Surrogate-model predictions

indium gallium zinc oxide (InGaZnO$_{4}$) in P2/m, complex of a vanadium interstitial defect and an Y dopant on a Ga site, alloy in an ordered configuration by ML-hybrid DFT (HSE06) => binding energy E$_{b}$ (energy released on pairing) for (Y$_\text{Ga}$–vanadium$_\text{i}$) (q = 0) formed from Y$_\text{Ga}$ (q = 0) + vanadium$_\text{i}$ (q = 0) 0.28 eV
monoclinic hafnium dioxide in P2$_{1}$/c, I$_\text{O}$-C$_\text{Hf}$ by ML-estimated hybrid DFT (HSE06) => binding energy E$_{b}$ (energy released on pairing) for (C$_\text{Hf}$–I$_\text{O}$) (q = +3) formed from C$_\text{Hf}$ (q = 0) + I$_\text{O}$ (q = +3) 3.23 eV
anatase (titanium(IV) oxide), N$_\text{i}$-Si$_\text{O}$ by surrogate hybrid DFT (HSE06) => binding energy E$_{b}$ (energy released on pairing) for E$_{F}$ at the CBM 0.48 eV
carbon (C) in Fd-3m, Si$_\text{C}$-B$_\text{C}$ by surrogate hybrid DFT (HSE06) => binding energy E$_{b}$ (energy released on pairing) for E$_{F}$ at the VBM 0.58 eV
zinc-blende Si$_{0.5}$Ge$_{0.5}$, Ge$_\text{i}$-P$_\text{Si}$, alloy in an ordered configuration by estimated hybrid DFT (HSE06) => binding energy E$_{b}$ (energy released on pairing) for (P$_\text{Si}$–Ge$_\text{i}$) (q = 0) formed from P$_\text{Si}$ (q = +1) + Ge$_\text{i}$ (q = 0) + e⁻ 0.52 eV
2H-MoS2 in P63/mmc, K on Mo's site next to interstitial Na by ML-hybrid DFT (HSE06) => binding energy E$_{b}$ (energy released on pairing) for (K$_\text{Mo}$–Na$_\text{i}$) (q = 0) formed from K$_\text{Mo}$ (q = -1) + Na$_\text{i}$ (q = +1) 0.72 eV
4H-carborundum in P6$_{3}$mc, Li$_\text{i}$-V$_\text{C}$ by ML-estimated hybrid DFT (HSE06) => binding energy E$_{b}$ (energy released on pairing) for (V$_\text{C}$–Li$_\text{i}$) (q = +2) formed from V$_\text{C}$ (q = +1) + Li$_\text{i}$ (q = +1) 0.8 eV
zinc-blende InP in F-43m, Sc on In's site next to W on In's site by estimated hybrid DFT (HSE06) => binding energy E$_{b}$ (energy released on pairing) for neutral pair from neutral constituents 0.05 eV
zinc-blende GaP in F-43m, interstitial Cl next to interstitial H by ML-predicted hybrid DFT (HSE06) => binding energy E$_{b}$ (energy released on pairing) for (Cl$_\text{i}$–H$_\text{i}$) (q = +2) formed from Cl$_\text{i}$ (q = +1) + H$_\text{i}$ (q = +1) 0.05 eV
calcium difluoride (CaF$_{2}$) in Fm-3m, Ni$_\text{i}$-P$_\text{F}$ by surrogate hybrid DFT (HSE06) => binding energy E$_{b}$ (energy released on pairing) for neutral pair from neutral constituents 2.31 eV
hexagonal germanium oxide, Sc$_\text{Ge}$-P$_\text{Ge}$ by surrogate hybrid DFT (HSE06) => binding energy E$_{b}$ (energy released on pairing) for neutral pair from neutral constituents 5.1 eV
alpha-quartz silicon(IV) oxide, N$_\text{i}$-C$_\text{Si}$ by ML-predicted hybrid DFT (HSE06) => binding energy E$_{b}$ (energy released on pairing) for (C$_\text{Si}$–N$_\text{i}$) (q = -1) formed from C$_\text{Si}$ (q = 0) + N$_\text{i}$ (q = -1) 1.22 eV
alpha-Al2O3 in R-3c, Ba on Al's site next to interstitial H by estimated hybrid DFT (HSE06) => binding energy E$_{b}$ (energy released on pairing) for (Ba$_\text{Al}$–H$_\text{i}$) (q = -2) formed from Ba$_\text{Al}$ (q = -1) + H$_\text{i}$ (q = -1) -0.14 eV
cubic yttrium(III) oxide, K$_\text{i}$-Mo$_\text{Y}$ by surrogate hybrid DFT (HSE06) => binding energy E$_{b}$ (energy released on pairing) for (Mo$_\text{Y}$–K$_\text{i}$) (q = 0) formed from Mo$_\text{Y}$ (q = -1) + K$_\text{i}$ (q = +1) 0.75 eV
zinc-blende ZnSe in F-43m, Mg on Zn's site next to a vacancy of Se by surrogate hybrid DFT (HSE06) => binding energy E$_{b}$ (energy released on pairing) for (Mg$_\text{Zn}$–V$_\text{Se}$) (q = +2) formed from Mg$_\text{Zn}$ (q = 0) + V$_\text{Se}$ (q = +2) 0.09 eV
beta-gallia in C2/m, O$_\text{i}$-Mo$_\text{Ga}$ by ML-estimated hybrid DFT (HSE06) => binding energy E$_{b}$ (energy released on pairing) for (Mo$_\text{Ga}$–O$_\text{i}$) (q = +1) formed from Mo$_\text{Ga}$ (q = +1) + O$_\text{i}$ (q = 0) 0.98 eV
wurtzite gallium mononitride, O$_\text{i}$-Zn$_\text{Ga}$ by ML-hybrid DFT (HSE06) => binding energy E$_{b}$ (energy released on pairing) for (Zn$_\text{Ga}$–O$_\text{i}$) (q = -1) formed from Zn$_\text{Ga}$ (q = -1) + O$_\text{i}$ (q = 0) 0.16 eV
wurtzite aluminium nitride, Y$_\text{Al}$-Cd$_\text{Al}$ by ML-hybrid DFT (HSE06) => binding energy E$_{b}$ (energy released on pairing) for (Cd$_\text{Al}$–Y$_\text{Al}$) (q = +1) formed from Cd$_\text{Al}$ (q = +1) + Y$_\text{Al}$ (q = 0) 0.14 eV
β-trisilicon tetranitride, Sn$_\text{Si}$-B$_\text{Si}$ by ML-predicted hybrid DFT (HSE06) => binding energy E$_{b}$ (energy released on pairing) for E$_{F}$ at the CBM -0.59 eV
bixbyite indium sesquioxide in Ia-3, Cu$_\text{i}$-C$_\text{O}$ by ML-predicted hybrid DFT (HSE06) => binding energy E$_{b}$ (energy released on pairing) for (C$_\text{O}$–Cu$_\text{i}$) (q = +3) formed from C$_\text{O}$ (q = +2) + Cu$_\text{i}$ (q = +1) -0.03 eV
monoclinic zirconium oxide, V$_\text{O}$-Ni$_\text{Zr}$ by ML-estimated hybrid DFT (HSE06) => binding energy E$_{b}$ (energy released on pairing) for (Ni$_\text{Zr}$–V$_\text{O}$) (q = -3) formed from Ni$_\text{Zr}$ (q = -2) + V$_\text{O}$ (q = -1) 0.86 eV
α-tin(II) oxide in P4/nmm, Mn$_\text{Sn}$-Br$_\text{O}$ by surrogate hybrid DFT (HSE06) => binding energy E$_{b}$ (energy released on pairing) for neutral pair from neutral constituents 0.58 eV
periclase (magnesium monoxide), Ni$_\text{i}$-B$_\text{Mg}$ by surrogate hybrid DFT (HSE06) => binding energy E$_{b}$ (energy released on pairing) for (B$_\text{Mg}$–Ni$_\text{i}$) (q = +2) formed from B$_\text{Mg}$ (q = +1) + Ni$_\text{i}$ (q = +1) 0.75 eV
BN in F-43m, Cu on B's site next to a vacancy of N by estimated hybrid DFT (HSE06) => binding energy E$_{b}$ (energy released on pairing) for neutral pair from neutral constituents 7.27 eV